Estimates only: a machine-learned model predicted what each named method would give, and no value below is a calculation or measurement. Some random noise has been added.

The predicted complex binding energy (sum of the two neutral formation energies minus that of the neutral pair) for the Bi-on-Si substitution next to Cr on the Si sublattice in SiGe (F-43m), using estimated HSE06, is 1.44 eV.
If you need the interstitial detachment energy (cost of moving the added interstitial far from the cluster, all species neutral) for the defect in germanium made by adding an extra Ni atom between lattice sites to the vacancy-dopant cluster PV, estimated HSE06 gives about 3.60 eV.
With estimated HSE06, the trap binding energy (last interstitial only, all species neutral, positive if trapped) for an interstitial H atom held at the Se4V cluster in Si (Fd-3m) is 1.4 eV.
The estimated HSE06 functional places the neutral complex binding energy for a complex of the Zr-on-Ge substitution and the Nb-on-Ge substitution at nearest-neighbour separation in Ge at 2.23 eV.
When a complex of Li at a site normally held by Si and B substituting for Si at nearest-neighbour separation in SiGe (F-43m) is treated with estimated HSE06, the pair stabilization energy (energy saved by combining two neutral defects into a neutral complex) is 0.71 eV.
Within estimated HSE06, the binding energy (separated minus paired, all defects neutral) for an extra F atom between lattice sites adjacent to H on the Si sublattice in SiGe, ordered as zinc blende (the real alloy is random) comes to 2.0 eV.
What does estimated HSE06 give for the pair binding energy of a defect pair in germanium with interstitial Ag next to an interstitial Cr atom (remark: all defects neutral)? about 0.66 eV.
For the association energy (energy released on pairing, with all species neutral) of the Be-on-Ge substitution as a nearest neighbour of a single Fe interstitial in germanium, estimated HSE06 yields about 1.9 eV.
